1. Pt(111) on a Ni2Si(101) substrate: ML-r2SCAN+rVV10 (remark: this method failed a lab check) reversible work per unit area to separate the interface into two free surfaces 4.15 J m⁻²
2. monolayer SnSe2 on CuZn(110): ML-r2SCAN+rVV10 with HSE06 band edges (remark: this method failed a lab check) n-type barrier height 0.28 eV
3. NiPd11Tl4H3 [P4mm], (100) slab: ML-RPBE RPBE adsorption energy of COOH -0.46 eV
4. Hf3GaB2 [P63/mmc], one gallium and one hafnium atom with their lattice sites swapped, charge: 0: ML-r2SCAN meta-GGA formation energy of a close antisite pair 3.80 eV